Surrogate-model predictions

With estimated r2SCAN+rVV10, we obtain for tetragonal CuAl2(110)/tetragonal TiAl(110) a work of interfacial separation of 2.82 J m⁻². Calculations on hexagonal Mg(0001)/hexagonal Hf3Al3C5(0001) with estimated r2SCAN+rVV10 yield a work of interfacial separation of 1.77 J m⁻². Calculations on cubic CoAl(100)/cubic FeNi3(110) with estimated r2SCAN+rVV10 yield a work of interfacial separation of 5 J m⁻². With estimated r2SCAN+rVV10, we obtain for orthorhombic NiSb2(101)/tetragonal YSi2(001) a work of interfacial separation of 1.45 J m⁻². With estimated r2SCAN+rVV10, we obtain for orthorhombic ScGe(001)/cubic LaZn(110) a work of interfacial separation of 1.9 J m⁻². Calculations on P6/mmm ZrB2(10-11) on R-3m RbErS2(10-14) with estimated r2SCAN+rVV10 (remark: this method failed a lab check: work of separation) yield a work of interfacial separation of 1.14 J m⁻². With estimated r2SCAN+rVV10, we obtain for Tl(0001) on a Li2CO3(001) (zabuyelite structure) substrate (remark: this method failed a lab check: a work of adhesion's change between two substrates) a work of separation (WoS) of 0.36 J m⁻². Calculations on V(110) on MoB(112) (α-MoB structure) with estimated r2SCAN+rVV10 (remark: this method has passed no lab check, and failed one on pairs that react) yield a work of separation (WoS) of 5.38 J m⁻². Calculations on orthorhombic HfSi(001)/cubic CuI(110) with estimated r2SCAN+rVV10 (remark: this method failed a lab check: work of separation) yield a work of interfacial separation of 1.09 J m⁻². Calculations on orthorhombic SrCaSn(100)/tetragonal GdVO4(110) with estimated r2SCAN+rVV10 yield a work of interfacial separation of 1.07 J m⁻². With estimated r2SCAN+rVV10, we obtain for Pm-3m Ni3Si(100) on Pnma NiGe(001) a work of interfacial separation of 3.9 J m⁻². With estimated r2SCAN+rVV10, we obtain for Ta(110) on a Si-ended Mo5Si3(110) (W5Si3 structure) substrate (remark: this method has passed no lab check, and failed one on pairs that react) a work of separation (WoS) of 4.51 J m⁻². Calculations on cubic Be2C(111)/rhombohedral La4Ti3O12(0001) with estimated r2SCAN+rVV10 yield a work of interfacial separation of 1.68 J m⁻². Calculations on trigonal SiO2(10-10)/orthorhombic Na2PtO2(011) with estimated r2SCAN+rVV10 yield a work of interfacial separation of 2.7 J m⁻². Calculations on cubic LaB6(111)/tetragonal Ta5Si3(101) with estimated r2SCAN+rVV10 yield a work of interfacial separation of 3.03 J m⁻². Calculations on cubic TbHg(100)/tetragonal TiAl3(101) with estimated r2SCAN+rVV10 yield a work of interfacial separation of 2.76 J m⁻². With estimated r2SCAN+rVV10, we obtain for Im-3m Na(110) on R-3m Ti5Al2C3(0001) a work of interfacial separation of 1.23 J m⁻². Calculations on tetragonal In(001)/cubic RuAl(110) with estimated r2SCAN+rVV10 yield a work of interfacial separation of 2.78 J m⁻². With estimated r2SCAN+rVV10, we obtain for cubic Nb3Sn(111)/trigonal CaCd2As2(0001) (remark: this method failed a lab check: work of separation) a work of interfacial separation of 2.42 J m⁻². Calculations on Pt(001) on an YB2(10−11) (aluminium diboride structure) substrate with estimated r2SCAN+rVV10 (remark: this method has passed no lab check, and failed one on pairs that react) yield a work of separation (WoS) of 4.41 J m⁻². Calculations on tetragonal Cu2CdGeSe4(001)/tetragonal Ba2CaWO6(001) with estimated r2SCAN+rVV10 yield a work of interfacial separation of 0.93 J m⁻². Calculations on tetragonal Nb3Si2(111)/trigonal HfS2(0001) with estimated r2SCAN+rVV10 (remark: this method failed a lab check: work of separation) yield a work of interfacial separation of 1.21 J m⁻². Calculations on cubic ScN(100)/tetragonal Y2Ge2O7(001) with estimated r2SCAN+rVV10 yield a work of interfacial separation of 1.22 J m⁻². Calculations on tetragonal YSi2(001)/rhombohedral KPrS2(10-14) with estimated r2SCAN+rVV10 (remark: this method failed a lab check: work of separation) yield a work of interfacial separation of 0.63 J m⁻².